At the ML-r2SCAN with HSE06 band edges level, N incorporated on the O sublattice (NO) in monoclinic bismuth titanate (remark: further charges may be stable) shows a (1+/0) defect level above the top of the valence band of 0.97 eV.

At the ML-DFT (r2SCAN) level, Pt6RuSr4Ge6 in Im-3m, cubic shows a shear elastic modulus of 53 GPa.

According to ML-HSE06 with spin–orbit coupling, an InxGa1−xAs (x = 0.875)/AlSb heterostructure on a (001) AlSb substrate (remark: this method failed a lab check) has a ΔEv (In0.875Ga0.125As relative to AlSb) of -0.06 eV.

According to ML-hybrid DFT (HSE06), N incorporated on the O sublattice (NO) in AgSrAsO4 in Cmcm, orthorhombic (remark: further charges may be stable) has a (1+/0) defect level above the top of the valence band of 0.59 eV.